Machine-learning estimates, not calculations

As_i diffusion in 4H-silicon carbide (singly negative) was studied in ML-predicted r²SCAN, where its migration barrier equals 1.61 eV.